Task: estimate the ML-r2SCAN meta-GGA result for AlLaCaO4 (No. 62).
Answer: hole effective mass m_h* 2.8 m_e

Task: estimate the ML-r2SCAN+rVV10 result for Mn9Na14N3O10S3Tb (P-1).
Answer: hole effective mass m_h* 9 m_e

Task: estimate the ML-r2SCAN+rVV10 result for Al2Lu3SeBr14Cl3 (No. 7).
Answer: hole effective mass m_h* 14 m_e

Task: estimate the ML-r2SCAN meta-GGA result for Er(SeO3)Br (Pnma).
Answer: hole effective mass m_h* 3 m_e

Q: What does ML-r2SCAN+rVV10 give for InCs4Cl5 (No. 79)?
A: The hole effective mass m_h* is 2.0 m_e.

Task: estimate the ML-r2SCAN+U result for RhCr3AlO12 (No. 148).
Answer: hole effective mass m_h* 7 m_e

Task: estimate the ML-r2SCAN+rVV10 result for C17H20N2O (No. 1).
Answer: hole effective mass m_h* 10 m_e

Q: What does ML-r2SCAN+rVV10 give for SnPtNa2Cl8 (No. 2)?
A: The hole effective mass m_h* is 5 m_e.

Task: estimate the ML-r2SCAN+U result for Ac2ScVO6 (C2/m).
Answer: hole effective mass m_h* 12 m_e

Task: estimate the ML-r2SCAN+U+rVV10 result for NaTiFeAgF12 (R-3).
Answer: hole effective mass m_h* 14 m_e

Task: estimate the ML-r2SCAN+rVV10 result for UNa3Ge2Te6 (No. 12).
Answer: hole effective mass m_h* 0.9 m_e

Task: estimate the ML-r2SCAN+rVV10 result for Ge10H13ClN6O3 (No. 2).
Answer: hole effective mass m_h* 4 m_e

Task: estimate the ML-r2SCAN+rVV10 result for ordered RbPaSb0.5As1.5 (No. 166).
Answer: hole effective mass m_h* 1.6 m_e

Q: What does ML-r2SCAN meta-GGA give for Be2PH (R-3m)?
A: The hole effective mass m_h* is 0.5 m_e.

Task: estimate the ML-r2SCAN meta-GGA result for LaYMo2N6 (Imm2).
Answer: hole effective mass m_h* 1.2 m_e

Q: What does ML-r2SCAN+rVV10 give for LaYTe3 (No. 146)?
A: The hole effective mass m_h* is 0.7 m_e.

Q: What does ML-r2SCAN meta-GGA give for Pd5ThO2(HSO4)(SO4)3·H2O (No. 2)?
A: The hole effective mass m_h* is 9 m_e.

Task: estimate the ML-r2SCAN meta-GGA result for W2AgYO8 (No. 2).
Answer: hole effective mass m_h* 2.7 m_e

Q: What does ML-r2SCAN meta-GGA give for WIn2Ba3O9 (No. 164)?
A: The hole effective mass m_h* is 1.9 m_e.

Q: What does ML-r2SCAN+rVV10 give for CdSc2MgCa3Se8 (No. 2)?
A: The hole effective mass m_h* is 0.7 m_e.

Q: What does ML-r2SCAN+U give for ReFe3Cd4O12 (No. 229)?
A: The hole effective mass m_h* is 1.6 m_e.

Q: What does ML-r2SCAN+rVV10 give for GaScRa2Se5 (No. 36)?
A: The hole effective mass m_h* is 1.1 m_e.

Task: estimate the ML-r2SCAN+U result for Li5O7F (No. 160).
Answer: hole effective mass m_h* 5 m_e

Task: estimate the ML-r2SCAN meta-GGA result for CsY(SeO3)2 (Pa-3).
Answer: hole effective mass m_h* 4 m_e

Q: What does ML-r2SCAN+rVV10 give for Ba2HOI (No. 156)?
A: The hole effective mass m_h* is 4 m_e.

Task: estimate the ML-r2SCAN+rVV10 result for C9H12IAs3O4Se (P-1).
Answer: hole effective mass m_h* 5 m_e

Task: estimate the ML-r2SCAN+rVV10 result for FrCaGeCl5 (Pm-3m).
Answer: hole effective mass m_h* 0.22 m_e

Q: What does ML-r2SCAN meta-GGA give for NpAcCaN4 (No. 107)?
A: The hole effective mass m_h* is 1.4 m_e.

Q: What does ML-r2SCAN+rVV10 give for Ba5Se7 (P-1)?
A: The hole effective mass m_h* is 2.5 m_e.

Task: estimate the ML-r2SCAN meta-GGA result for OsRa2O6 (No. 225).
Answer: hole effective mass m_h* 5 m_e

Q: What does ML-r2SCAN meta-GGA give for Ag2V3LiSr2O11 (No. 2)?
A: The hole effective mass m_h* is 7 m_e.

Q: What does ML-r2SCAN+rVV10 give for ordered Ba0.5Sr0.5IBr (No. 147)?
A: The hole effective mass m_h* is 1.8 m_e.